Estimated by a model fitted to DFT

{"formula": "HfZrO4", "sg": "Pc", "case": "In on Zr's site next to P on O's site, an ordered alloy", "xc": "ML-predicted HSE06 hybrid DFT", "remark": "shallow levels aren't counted", "transition level above valence band (+6/+4) [eV]": 1.42}
{"formula": "HfO2", "sg": "Pca21", "case": "interstitial Li next to interstitial N", "xc": "estimated HSE06 hybrid DFT", "remark": "shallow levels aren't counted", "transition level above valence band (0/-2) [eV]": 5.57}
{"formula": "diamond-cubic Ge", "sg": "Fd-3m", "case": "Cl on Ge's site next to P on Ge's site", "xc": "ML-HSE06 hybrid DFT", "binding energy (positive if they attract) (between neutral defects) [eV]": 1.32}
{"formula": "2H-tungsten diselenide", "sg": "P63/mmc", "case": "copper–hydrogen complex (Cu_i–H_i)", "xc": "estimated HSE06 hybrid DFT", "remark": "shallow levels aren't counted", "transition level above valence band (+1/0) [eV]": 0.78}
{"formula": "zinc-blende gallium arsenide", "case": "fluorine–selenium complex (F_As–Se_As)", "xc": "estimated HSE06 hybrid DFT", "binding energy (positive if they attract) (F_As(-2) + Se_As(+1) → F_As–Se_As(-1)) [eV]": 1.02}
{"formula": "GaSb", "sg": "F-43m", "case": "Pd migration by the interstitial mechanism, zinc-blende, charge +2", "xc": "ML-predicted r2SCAN meta-GGA", "migration barrier [eV]": 0.48}
{"formula": "IGZO", "sg": "P2/m", "case": "nitrogen–zinc complex (N_O–Zn_i), ordered alloy phase", "xc": "ML-estimated HSE06 hybrid DFT", "binding energy (positive if they attract) (N_O(0) + Zn_i(+2) → N_O–Zn_i(+2)) [eV]": 0.25}
{"formula": "bixbyite scandium oxide", "case": "copper interstitial migration, doubly positive", "xc": "ML-estimated r2SCAN meta-GGA", "migration barrier [eV]": 1.3}
{"formula": "wurtzite gallium nitride", "case": "sodium–tin complex (Na_Ga–Sn_Ga)", "xc": "ML-predicted HSE06 hybrid DFT", "binding energy (positive if they attract) (between neutral defects) [eV]": 3.2}
{"formula": "zinc-blende InP", "sg": "F-43m", "case": "Se on P's site next to Ta on In's site", "xc": "ML-estimated HSE06 hybrid DFT", "remark": "shallow levels aren't counted", "transition level below conduction band (+3/+2) [eV]": 0.95}
{"formula": "zinc-blende Si0.5Ge0.5", "case": "tungsten–lithium complex (W_Si–Li_i), ordered alloy phase", "xc": "surrogate HSE06 hybrid DFT", "binding energy (positive if they attract) (between neutral defects) [eV]": 0.66}
{"formula": "diamond cubic silicon", "case": "platinum–copper complex (Pt_Si–Cu_i)", "xc": "ML-estimated HSE06 hybrid DFT", "binding energy (positive if they attract) (Pt_Si(0) + Cu_i(+1) → Pt_Si–Cu_i(+1)) [eV]": 0.49}
{"formula": "monoclinic zirconia", "sg": "P21/c", "case": "sulfur–lithium complex (S_O–Li_i)", "xc": "surrogate HSE06 hybrid DFT", "binding energy (positive if they attract) (Fermi level at the host's own trapped hole's level) [eV]": -0.72}
{"formula": "LaAlO3", "sg": "R-3c", "case": "Fe migration by the interstitial mechanism, rhombohedral, charge +3", "xc": "ML-predicted r2SCAN meta-GGA", "migration barrier [eV]": 2.04}
{"formula": "wurtzite BeO", "sg": "P63mc", "case": "Cd on Be's site next to P on O's site", "xc": "surrogate HSE06 hybrid DFT", "remark": "shallow levels aren't counted", "transition level above valence band (-1/-3) [eV]": 8.92}
{"formula": "bixbyite indium oxide", "sg": "Ia-3", "case": "calcium–lithium complex (Ca_In–Li_i)", "xc": "estimated HSE06 hybrid DFT", "binding energy (positive if they attract) (Fermi level at the host's own trapped hole's level) [eV]": 0.03}
{"formula": "MgO", "sg": "Fm-3m", "case": "Nb on Mg's site next to a vacancy of O", "xc": "surrogate HSE06 hybrid DFT", "binding energy (positive if they attract) (Nb_Mg(+1) + v_O(+1) → Nb_Mg–v_O(+2)) [eV]": 0.39}
{"formula": "hexagonal lanthanum oxide", "case": "vacancy-mediated sodium diffusion on the lanthanum sublattice, net charge -5", "xc": "estimated HSE06 hybrid DFT", "migration barrier [eV]": 1.55}
{"formula": "beta-Si3N4", "sg": "P63/m", "case": "Mg on Si's site next to interstitial Li", "xc": "ML-estimated HSE06 hybrid DFT", "binding energy (positive if they attract) (Fermi level at the valence band's top) [eV]": 0.54}
{"formula": "h-boron nitride", "case": "nitrogen–sulfur complex (N_B–S_N)", "xc": "ML-HSE06 hybrid DFT", "binding energy (positive if they attract) (Fermi level at the conduction band's bottom) [eV]": 3.79}
{"formula": "cuprite cuprous oxide", "case": "yttrium–hydrogen complex (Y_Cu–H_i)", "xc": "estimated HSE06 hybrid DFT", "binding energy (positive if they attract) (Y_Cu(+1) + H_i(0) → Y_Cu–H_i(+1)) [eV]": 1.2}
{"formula": "C", "sg": "Fd-3m", "case": "Cl on C's site next to interstitial Cr", "xc": "estimated HSE06 hybrid DFT", "binding energy (positive if they attract) (Fermi level at mid-gap) [eV]": 2.46}
{"formula": "β-gallium oxide", "sg": "C2/m", "case": "phosphorus–vacancy complex (P_O–V_Ga)", "xc": "ML-HSE06 hybrid DFT", "remark": "shallow levels aren't counted", "transition level above valence band (+5/+4) [eV]": 1.16}
{"formula": "orthorhombic yttrium fluoride", "case": "vacancy-mediated sulfur diffusion on the fluorine sublattice, doubly negative", "xc": "estimated r2SCAN meta-GGA", "migration barrier [eV]": 2.09}
{"formula": "alpha-quartz SiO2", "sg": "P3221", "case": "vacancy of O next to interstitial N", "xc": "ML-HSE06 hybrid DFT", "binding energy (positive if they attract) (between neutral defects) [eV]": 2.31}
{"formula": "CuAu-I ordered InGaAs2", "sg": "P-4m2", "case": "interstitial C next to interstitial Cu, an ordered alloy", "xc": "ML-estimated HSE06 hybrid DFT", "binding energy (positive if they attract) (Fermi level at the conduction band's bottom) [eV]": 0.51}
{"formula": "AlN", "sg": "P63mc", "case": "Hf migration by the interstitial mechanism, wurtzite, charge +4", "xc": "ML-predicted HSE06 hybrid DFT", "migration barrier [eV]": 2.01}
{"formula": "4H-silicon carbide", "sg": "P63mc", "case": "scandium–oxygen complex (Sc_Si–O_i)", "xc": "ML-HSE06 hybrid DFT", "binding energy (positive if they attract) (Sc_Si(-1) + O_i(-2) → Sc_Si–O_i(-3)) [eV]": -0.15}
{"formula": "hafnium silicate", "sg": "I41/amd", "case": "arsenic–boron complex (As_Hf–B_Si)", "xc": "ML-estimated HSE06 hybrid DFT", "binding energy (positive if they attract) (As_Hf(+1) + B_Si(-1) → As_Hf–B_Si(0)) [eV]": 0.75}
{"formula": "CoSi2", "sg": "Fm-3m", "case": "Bi migration by the vacancy mechanism, fluorite-type, on Si's site, paired with a vacancy of Si", "xc": "ML-estimated r2SCAN meta-GGA", "migration barrier [eV]": 2.07}
{"formula": "2H-WS2", "sg": "P63/mmc", "case": "Be on W's site next to C on W's site", "xc": "ML-HSE06 hybrid DFT", "binding energy (positive if they attract) (Be_W(-2) + C_W(-1) → Be_W–C_W(-3)) [eV]": -0.21}
{"formula": "ZnTe", "sg": "F-43m", "case": "Ru migration by the interstitial mechanism, zinc-blende, charge +1", "xc": "estimated HSE06 hybrid DFT", "migration barrier [eV]": 0.78}